Output of a DFT surrogate for possibly hypothetical materials (not simulated directly).

Hf4Nb9In3CoB8Mo2 (No. 186) / ML-r2SCAN+rVV10 / predicted band gap: 0.0 eV
MgZn2S3 (No. 44), point defect Eu_Zn, at the defect's most favorable μ limit / ML-r2SCAN with HSE06 band edges (remark: further charges may be stable) / E_form (EF at midgap): 1.6 eV
Zn2GaBi3O8 (No. 166) / ML-DFT-HSE06 / high-frequency dielectric constant: 5.1
Al0.8125Ga0.1875As/AlAs on GaP(001) / ML-HSE06 + SOC (remark: this method failed a lab check) / band offset VBM(first layer) − VBM(second layer): 0.1 eV
6H-SiC(0001)–Sc3RuC4 interface / ML-DFT-r2SCAN / interfacial energy σ: 1.5 J m-2
La2ZrO5 (R3m) / ML-DFT-r2SCAN / shear modulus: 53 GPa
(110) HfZn2In surface (No. 123) / an ML model of the study of adsorption in HSE06+D4 (starting from r2SCAN's structures) / energy change on sulfur adsorption using the HSE06 hybrid functional with Grimme's D4 dispersion: -2.7 eV
Ra2N (P-3m1), (0001) surface / ML-r2SCAN+D4 / surface energy σ: 0.2 J m-2
La2Pr4Ni3O12 (P-4m2), (112) surface / ML-r2SCAN+U+rVV10 / surface energy σ: 1.3 J m-2
(10-12) Ca2PdZn6 surface (No. 164) / ML-DFT-r2SCAN / WF: 3.4 eV
β-Ga2O3(010)–LaPt5 interface / ML-DFT-r2SCAN / interfacial energy σ: 1.0 J m-2
(10-12) Zr2HgC surface (No. 194) / ML-DFT-PBEsol / surface energy σ: 1.8 J m-2
amorphous Co59B27Ni8Mo6 / ML-DFT-r2SCAN (remark: a learned potential made the glass) / density: 8.3 g/cm^3
double-layer FeCl3 / ML-r2SCAN+rVV10 (remark: this method failed a lab check) / energy per unit area required to separate the layers: 0.19 J m-2
RuSi (Pm-3m) / ML-DFT-r2SCAN / electrical resistivity at 300 K: 4.5 μΩ-cm
largely disordered BeHf on top of amorphous zirconia, interfacial oxygen 7 nm⁻² / ML-DFT-r2SCAN (remark: a learned potential made the glass; this method failed a lab check) / gate electrode EWF: 3.5 eV
(201) Cr8Sc7SbO24 surface (No. 2) / ML-DFT-r2SCAN / valence band maximum below the vacuum level: 4.7 eV
CaLaF5 (No. 15) / ML-DFT-r2SCAN / mh*: 5 m₀
Sr2PrMn2O7 (No. 215) / ML-r2SCAN+U / bulk modulus: 163 GPa
CaSc2S4 (No. 62), point defect Hf_Sc / ML-DD-RSH-CAM (remark: further charges may be stable) / (+/0) CTL above the VBM: 2.5 eV
crystalline SbTiN2 on amorphous Al2O3 with 2 O/nm² between them / ML-DFT-r2SCAN (remark: a learned potential made the glass; this method failed a lab check) / gate electrode EWF: 4.3 eV
melt-quenched amorphous Ga0.43Ge0.38Zn0.19O1.595 / ML-r2SCAN+rVV10 (remark: a learned potential made the glass) / modulus of elasticity: 87 GPa
amorphous Ti73Pb19Ta8 oxide / ML-r2SCAN+rVV10 (remark: a learned potential made the glass) / modulus of elasticity: 90 GPa
Li3Nd2Be12P19 (P21/c) / ML-DFT-r2SCAN / high-frequency dielectric constant: 10
cadmium selenide (000-1)–titanium nitride interface / ML-DFT-r2SCAN / interfacial energy σ: 1.1 J m-2
Y4SeTe5 (No. 47) / ML-r2SCAN+rVV10 / bulk modulus: 44 GPa
tetragonal silver tetrafluoroaurate (112) covered by trigonal nickel ditelluride (0001) / ML-r2SCAN+rVV10 with HSE06 band edges (remark: this method failed a lab check) / Schottky barrier Φn: 0.8 eV
I solute in Cu at 850 K / ML-DFT-r2SCAN / segregation free energy at grain boundaries (ΔF_seg): -1.3 eV
CaFeSiGeO6 (P21/c), at 300 K / ML-r2SCAN+U / lattice thermal conductivity without isotope scattering: 4 W/(m·K)
Pd2AgCd (No. 123) / ML-DFT-r2SCAN / bulk modulus: 132 GPa
K5ZnNi6P4O23 (No. 2) / ML-r2SCAN+U and HSE06 / static relative permittivity: 8
Ag5(AsO4)F2 (No. 14) / ML-DFT-r2SCAN / predicted band gap: 0.3 eV